Machine-learning estimates, not calculations

[ML-HSE06] ceria (CeO2) [Fm-3m], Y_Ce substitution beside C in place of one Ce atom: binding energy (attraction positive) for C_Ce(+2) + Y_Ce(-1) → C_Ce–Y_Ce(+1) = 1.01 eV
[ML-HSE06] cubic GaAs, substitutional boron on the gallium sublattice paired with an extra, interstitial nickel atom: binding energy (positive if they attract) (between neutral defects) = 0.17 eV
[surrogate HSE06] 2H-MoS2, complex of Mn in place of one Mo atom and a missing Mo atom: binding energy (attraction positive) for Mn_Mo(0) + v_Mo(-1) → Mn_Mo–v_Mo(-1) = 0.84 eV
[estimated HSE06] monoclinic HfO2, O_i interstitial beside a K interstitial: binding energy (positive if they attract) (K_i(+1) + O_i(-2) → K_i–O_i(-1)) = 0.99 eV
[surrogate HSE06] alpha-quartz SiO2, one Fe atom in place of a host Si atom adjacent to Be substituting for Si: energy released by the reaction Be_Si(0) + Fe_Si(0) → Be_Si–Fe_Si(0) = 1.46 eV
[estimated HSE06] 4H-SiC, Au at a site normally held by C next to a single Al atom replacing Si: pair binding energy (Al_Si(-1) + Au_C(+1) → Al_Si–Au_C(0)) = 1.16 eV
[ML-predicted HSE06] zinc-blende GaSb, fluorine interstitial next to a manganese interstitial: binding energy with pair and constituents neutral = 1.01 eV
[ML-estimated HSE06] litharge-type SnO, Te substituting for O beside substitutional Si on the Sn sublattice: binding energy (attraction positive) for Si_Sn(0) + Te_O(0) → Si_Sn–Te_O(0) = 0.35 eV
[ML-estimated HSE06] diamond, Be occupying one C site immediately neighbouring substitutional Be on the C site: binding energy (Fermi level at the conduction band's bottom) = -4.55 eV
[ML-estimated HSE06] SiGe, ordered as zinc blende (the real alloy is random), nearest-neighbour pair of a single Cu interstitial and one Cu atom in an interstitial position: binding energy (positive if they attract) (Fermi level at the conduction band's bottom) = 0.76 eV
[ML-estimated HSE06] rutile SnO2 [P42/mnm], single Zr atom replacing Sn and In occupying one Sn site side by side: binding energy (positive if they attract) (In_Sn(0) + Zr_Sn(0) → In_Sn–Zr_Sn(0)) = 0.36 eV
[ML-HSE06] monoclinic ZrO2 [P21/c], Ga_Zr substitutional defect directly beside the Cu interstitial: binding energy, neutral complex from neutral partners = 4.77 eV
[estimated HSE06] monoclinic Ga2O3, interstitial Cr atom with a single Sn atom replacing Ga as its nearest neighbour: neutral-state association energy = 0.07 eV
[surrogate HSE06] cubic BN, Be on B's site next to interstitial Fe: binding energy evaluated at mid-gap = 1.23 eV
[ML-HSE06] diamond cubic Si, Ag substituting for Si next to B on the Si site: binding energy (positive if they attract) (between neutral defects) = 0.8 eV
[ML-estimated HSE06] cubic In2O3, Fe at a site normally held by In in the first coordination shell of a single Li interstitial: Fermi-level-dependent binding energy at mid-gap = 0.11 eV
[ML-predicted HSE06] zincite (ZnO), Na_Zn-P_O pair: binding energy with the Fermi level at mid-gap = 0.49 eV
[ML-HSE06] 2H-WSe2, complex of a Ca_W substitution and In on the W site: binding energy associated with Ca_W(0) + In_W(0) → Ca_W–In_W(0) = 0.95 eV
[ML-predicted HSE06] Si2N2O [Cmc21], Ni_i defect paired with a single N vacancy at nearest-neighbour distance: complex binding energy, v_N(-1) + Ni_i(-2) → v_N–Ni_i(-3) = 1.59 eV
[surrogate HSE06] fluorite CaF2, nearest-neighbor pair of an extra, interstitial O atom and a Li atom occupying a Ca site: charge-conserving binding energy for Li_Ca(0) + O_i(+1) → Li_Ca–O_i(+1) = 1.36 eV
[surrogate HSE06] rutile GeO2, Ca on the Ge site paired with a Cu interstitial: complex binding energy, Ca_Ge(0) + Cu_i(+2) → Ca_Ge–Cu_i(+2) = 1.11 eV
[ML-estimated HSE06] tungstenite (WS2) [P63/mmc], Ga_W-H_i pair: binding energy (positive if they attract) (Fermi level at the valence band's top) = 0.88 eV
[ML-HSE06] zircon-type ZrSiO4, Ba on the Si site paired with In substituting for Si: Fermi-level-dependent binding energy at mid-gap = -0.5 eV
[ML-HSE06] α-Al2O3, one Sc atom in place of a host Al atom in the first coordination shell of one Zr atom in place of a host Al atom: binding energy (positive if they attract) (Fermi level at mid-gap) = 0.15 eV